Surrogate-model predictions

According to ML-r2SCAN+rVV10, Bi3Se4 (0001) (R-3m) with a ZrGe2 (001) (Cmcm) overlayer has a work of separation of 0.9 J/m².
According to ML-r2SCAN+rVV10, Ce(111) on LaInO3(001) (orthorhombic perovskite structure) (remark: this method failed a lab check: a work of adhesion's change between two substrates) has a work of separation of 3.3 J/m².
At the ML-r2SCAN+rVV10 level, Ba2ZnAs2 (010) (Ibam) with a Li2Te (110) (Fm-3m) overlayer shows a work of separation of 0.5 J/m².
At the ML-r2SCAN+rVV10 level, LiGa (111) (Fd-3m) with a Ti2GaN (0001) (P63/mmc) overlayer shows a work of separation of 2.5 J/m².
At the ML-r2SCAN+rVV10 level, CaWO4 (001) (I41/a) with a HfO2 (100) (Pca21) overlayer shows a work of separation of 2.5 J/m².
At the ML-r2SCAN+rVV10 level, TiW (110) (Fd-3m) [bcc (110)] with a HfB2 (10-11) (P6/mmm) overlayer shows a work of separation of 4.7 J/m².
At the ML-r2SCAN+rVV10 level, the B-type pentoxide-type Ta2O5 (100)/Hf (0001) interface (remark: this method failed a lab check: a work of adhesion's change between two substrates) shows a work of separation of 2.9 J/m².
According to ML-r2SCAN+rVV10, Pt2Si (100) (I4/mmm) with a Ru (0001) (P63/mmc) overlayer has a work of separation of 4.1 J/m².
At the ML-r2SCAN+rVV10 level, I-42m Ag2ZnSnS4(103) on P-3m1 Cs2PtC2(10-10) shows a work of separation of 0.7 J/m².
According to ML-r2SCAN+rVV10, ZnCr2O4 (100) (Fd-3m) with a FeP2 (101) (Pnnm) overlayer has a work of separation of 2.1 J/m².
According to ML-r2SCAN+rVV10, the wolframite-type MgWO4 (−111)/Au (001) interface (remark: this method failed a lab check: a work of adhesion's change between two substrates) has a work of separation of 0.6 J/m².
According to ML-r2SCAN+rVV10, Li2CeP2 (0001) (P-3m1) with a TiNiSn (110) (F-43m) overlayer has a work of separation of 1.3 J/m².
At the ML-r2SCAN+rVV10 level, the aluminium diboride-type YB2 (10−11)/Li (110) interface (remark: this method has passed no lab check, and failed one on pairs that react) shows a work of separation of 1.7 J/m².
According to ML-r2SCAN+rVV10, SnO2 (100) (P42/mnm) with a NbTe4 (100) (P4/mcc) overlayer (remark: this method failed a lab check: work of separation) has a work of separation of 0.5 J/m².
According to ML-r2SCAN+rVV10, KNdS2 (0001) (R-3m) with an InSe (0001) (R3m) overlayer has a work of separation of 0.2 J/m².
According to ML-r2SCAN+rVV10, V2C (010) (Pbcn) with a TaSi2 (10-11) (P6422) overlayer has a work of separation of 4.2 J/m².
At the ML-r2SCAN+rVV10 level, TiH2 (112) (I4/mmm) with a Cu3Au (100) (Pm-3m) overlayer shows a work of separation of 2.3 J/m².
According to ML-r2SCAN+rVV10, Bi4Se3 (0001) (R-3m) with a Cr (100) (Im-3m) overlayer has a work of separation of 2.3 J/m².
According to ML-r2SCAN+rVV10, HoTl (100) (Pm-3m) with a Ti (10-10) (P63/mmc) overlayer has a work of separation of 3.1 J/m².
At the ML-r2SCAN+rVV10 level, Cmcm ScSi(010) on Pn-3m Ag2O(110) (remark: this method failed a lab check: work of separation) shows a work of separation of 4 J/m².
According to ML-r2SCAN+rVV10, P-6m2 WC(10-11) on Fd-3m LiGa(111) has a work of separation of 2.5 J/m².
At the ML-r2SCAN+rVV10 level, Ta2N (0001) (P-31m) with a TmTl (111) (Pm-3m) overlayer shows a work of separation of 3.3 J/m².
According to ML-r2SCAN+rVV10, Na2S (111) (Fm-3m) with an YGe3 (001) (Cmcm) overlayer (remark: this method failed a lab check: work of separation) has a work of separation of 0.5 J/m².
At the ML-r2SCAN+rVV10 level, HgCdO2 (11-1) (C2/m) with an AlF3 (01-12) (R-3c) overlayer shows a work of separation of 0.5 J/m².
At the ML-r2SCAN+rVV10 level, the Sr-terminated orthorhombic perovskite-type SrHfO3 (101)/In (101) interface (remark: this method failed a lab check: a work of adhesion's change between two substrates) shows a work of separation of 0.7 J/m².
At the ML-r2SCAN+rVV10 level, NdS2 (100) (P21/c) with a ScSe (100) (Fm-3m) overlayer (remark: this method failed a lab check: work of separation) shows a work of separation of 1.5 J/m².
At the ML-r2SCAN+rVV10 level, CdS (111)A (F-43m) with an AlAs (111)A (F-43m) overlayer shows a work of separation of 1.2 J/m².
According to ML-r2SCAN+rVV10, P42/mnm CrO2(101) on Im-3m V(110) has a work of separation of 4.7 J/m².
According to ML-r2SCAN+rVV10, PtTe2 (0001) (P-3m1) with a VH2 (110) (Fm-3m) overlayer has a work of separation of 1.2 J/m².
At the ML-r2SCAN+rVV10 level, Pm-3m ZrRu(111) on Pm-3m PrHg(110) shows a work of separation of 3.2 J/m².
At the ML-r2SCAN+rVV10 level, NiSi (111) (Pnma) with a HgIn (11-20) (R-3m) overlayer shows a work of separation of 2.2 J/m².
At the ML-r2SCAN+rVV10 level, Pnma ZrGe(010) on Pnma BaI2(100) (remark: this method failed a lab check: work of separation) shows a work of separation of 0.6 J/m².